Machine-learning estimates (not first-principles results).

We ran ML-r2SCAN meta-GGA on La5 Mo1 Nb5 in #57 and found that its estimated bandgap energy is 0.00 eV.
When Al14Si8Ni20Ge7B in P-1 is calculated with ML-r2SCAN meta-GGA, the estimated bandgap energy is 0.00 eV.
We ran ML-r2SCAN+rVV10 on C1 Cs2 O6 Po1 Ra1 in #147 and found that its estimated bandgap energy is 2.46 eV.
When As4 Ba2 Li1 Mg4 O24 Tl1 W2 in #146 is calculated with ML-r2SCAN meta-GGA, the estimated bandgap energy is 2.81 eV.
When Ag1 In1 Se1 Te2 in #33 is calculated with ML-r2SCAN+rVV10, the estimated bandgap energy is 0.66 eV.
We ran ML-r2SCAN meta-GGA on La3 Pd15 Zn4 in #166 and found that its estimated bandgap energy is 0.00 eV.
We ran ML-r2SCAN meta-GGA on BaMg2Ga5Ni in Pnma and found that its estimated bandgap energy is 0.00 eV.
We ran ML-r2SCAN meta-GGA on Al1 Au5 Zn2 in #140 and found that its estimated bandgap energy is 0.00 eV.
When Co1 Cu12 Sn3 in #99 is calculated with ML-r2SCAN meta-GGA, the estimated bandgap energy is 0.00 eV.
We ran ML-r2SCAN meta-GGA on Al24 Ta9 Zn7 Zr9 in #71 and found that its estimated bandgap energy is 0.00 eV.
We ran ML-r2SCAN meta-GGA on F11 O5 Y7 in #5 and found that its estimated bandgap energy is 6.00 eV.
When C9H21Cl2I3OPt in #2 is calculated with ML-r2SCAN+rVV10, the estimated bandgap energy is 2.35 eV.
We ran ML-r2SCAN meta-GGA on N2 Ni1 in #227 and found that its estimated bandgap energy is 0.00 eV.
When AgYCr2O8 in C2 is calculated with ML-r2SCAN meta-GGA, the estimated bandgap energy is 1.17 eV.
We ran ML-r2SCAN+U+rVV10 on Cl6 Fr2 Mo1 Rb1 in #225 and found that its estimated bandgap energy is 3.85 eV.
When Cs2Nd2TaNb3O14 in Pmc21 is calculated with ML-r2SCAN+U (remark: 4f levels left out), the estimated bandgap energy is 2.79 eV.
We ran ML-r2SCAN meta-GGA on Al7 Ir2 Mn4 Rh11 in #123 and found that its estimated bandgap energy is 0.00 eV.
When Li3Mn3Al2Co4Te8 in I41/amd is calculated with ML-r2SCAN+rVV10, the estimated bandgap energy is 0.06 eV.
When C2 Cu1 Ti3 in #194 is calculated with ML-r2SCAN meta-GGA, the estimated bandgap energy is 0.00 eV.
We ran ML-r2SCAN+U on La4 Mo5 O15 Sr1 in #12 and found that its estimated bandgap energy is 1.85 eV.
When Na3Y2PuS6 in C2/m is calculated with ML-r2SCAN meta-GGA, the estimated bandgap energy is 0.95 eV.
When In1 Ni2 Tm2 in #65 is calculated with ML-r2SCAN meta-GGA (remark: 4f levels left out), the estimated bandgap energy is 0.00 eV.
We ran ML-r2SCAN+rVV10 on Np2TeAs2S in Amm2 and found that its estimated bandgap energy is 0.00 eV.
When Cd3 O17 Re4 in #164 is calculated with ML-r2SCAN meta-GGA, the estimated bandgap energy is 4.22 eV.